Estimates, from a fitted model

For each compound: ML-estimated energy gap [eV]; ML-estimated enthalpy of formation from the elements [eV/atom]; ML-estimated melting point [kelvin]; ML-estimated volume per atom [Å³]
Ca3BiO3P 1.49, -2.42, 1600, 19.17
Co1.4Fe0.6O3 1.35, -1.45, 1700, 9.63
ZnS0.9Li0.1 3.29, -1.03, 1700, 19.36
ScAg0.95Cu0.05ZrS4 1.54, -1.58, 1600, 21.5
Ge0.99Si0.01O2 4.81, -1.96, 1400, 11.61
MgScInSe4 1.93, -1.33, 1400, 25.5
NbCu3STe3 1.44, -0.43, 1200, 24.4
CdC2O2N2 4.67, -0.54, 730, 13.10
Cu2Zn0.9Cd0.1SnS4 1.50, -0.59, 1300, 20.2
Sr2Bi2O2Te2.7W0.3 0.87, -1.46, 1200, 27.3
Zr2Ba3Se7 0.85, -1.94, 1700, 29.5
Eu2Mg0.2Zn0.8Ge2S6O 2.34, -1.49, 1300, 22.7
Zn0.16Cd3.84SiSe6 2.10, -0.67, 1300, 26.0
RbLuS0.82Te1.18 2.74, -1.74, 1600, 31.6
SiHg2O4 3.30, -1.60, 1000, 13.71
BiBaBTe4 1.01, -0.58, 960, 33.5
Na0.9Rb0.1AlI4 4.44, -1.06, 550, 42.0
P-3m1 K3Sb2I9 1.99, -0.89, 770, 43.8
RbTb1.96La0.04CuSe4 1.59, -1.71, 1500, 26.3
Y1.98Pr0.02O3 5.70, -3.95, 2600, 14.99
CdCsHoSe3 2.53, -1.55, 1400, 30.9
NaSmP2Te6 1.08, -0.60, 960, 30.9
Mg0.08H0.92TeC (P21/c, monoclinic) 1.64, 0.23, 590, 18.94
BaZnGe0.85Sn0.15Se4 2.40, -1.11, 1200, 28.6